Estimates, from a fitted model

For each compound: ML-estimated high-frequency dielectric constant; ML-estimated bulk modulus B [GPa]
mercury cadmium telluride (Hg₀.₉₅Cd₀.₀₅Te): 13 43.3
SmTeF: 7.5 70
calcium platinum selenide (Ca₅Pt₂Se₉): 7.9 52
iron lanthanum zirconium selenide (Fe₀.₀₆₈La₀.₁₀₂ZrSe₂) [P3̄m1, No. 164]: 11 45.0
potassium hafnium arsenide (K₅HfAs₃): 5.6 21.0
cobalt gallium oxide (Co₂.₂₆Ga₀.₇₄O₄): 5.3 216
potassium neodymium sulfide (K₂Nd₈S₁₃): 6.4 64
tin bromide (SnBr₃): 4.2 11.1